Surrogate-model predictions

Interstitial W diffusion in hafnium(IV) oxide [#29] (polar orthorhombic, q = +3) was studied in surrogate r2SCAN, where its migration barrier equals 3.01 eV.